According to ML-DD-RSH-CAM, N on Te's site in BaBiBTe4 [C2/m] (remark: further charges may be stable) has an acceptor ionization energy (0/-) of 0.24 eV.

At the ML-r²SCAN with HSE06 band edges level, a P antisite on the Si site (PSi) in Ga2MgSiP4 [Pmn2_1] (at the defect's most favorable μ limit) (remark: further charges may be stable) shows a defect formation enthalpy with the Fermi energy at midgap of 1.05 eV.

At the ML-r²SCAN+U level, Ta2SnMg2O8 [C2/c] (remark: without LO-TO splitting) shows a highest-frequency Γ mode without LO–TO splitting of 861 cm^-1.

According to ML-r²SCAN+rVV10, Zn2Ba2P3 [C2/m] (remark: without LO-TO splitting) has a highest-frequency Γ mode without LO–TO splitting of 383 cm^-1.

At the ML-r²SCAN+rVV10 level, SnCaCs2O4 [P2/m] shows an estimated band-gap energy of 2.53 eV.

At the ML-r²SCAN+rVV10 level, amorphous Zr63Ni37 oxide (remark: a learned potential made the glass) shows a mass density of 5.62 g/cm^3.

According to an ML model of a learned potential, amorphous S-Sb-As (12 at.% Sb and 7 at.% As, balance S) has a mass density of 2.78 g/cm^3.

At the ML-r²SCAN with HSE06 band edges level, F on S's site in Ag7TaS6 [Pc] (in the growth that favours it most) (remark: further charges may be stable) shows a defect formation enthalpy with the Fermi energy at midgap of 0.80 eV.

According to ML-DFT-r2SCAN, Al9Ni3La2 [C2/c] has an estimated band-gap energy of 0.00 eV.

According to ML-DFT-r2SCAN, ScCuNaCl5 [C2/c] has an average electron effective mass of 1.81 m_e.

According to ML-DFT-r2SCAN, Th6Sn3P10 [P1] has a formation energy of -1.16 eV/atom.

At the ML-r²SCAN+rVV10 level, the (301) facet of InLaSrS4 [P2_1] shows an E_surf of 0.70 J m-2.